# A fitted model's guesses for real and hypothetical materials (not calculations)

ML-DFT-r2SCAN run on film of crystalline Os3HfC4 on ZrO2 (remark: a learned potential made the glass) finished: unrelaxed work of separation = 2.11 J/m²
ML-DFT-r2SCAN run on film of crystalline Mo3Mg on Al2O3 (remark: a learned potential made the glass) finished: unrelaxed work of separation = 2.35 J/m²
ML-DFT-r2SCAN run on film of Ba3Ta on Al2O3 (remark: a learned potential made the glass) finished: unrelaxed work of separation = 2.45 J/m²
ML-DFT-r2SCAN run on crystalline Cr3Nb on amorphous HfO2 (remark: a learned potential made the glass) finished: unrelaxed work of separation = 3.26 J/m²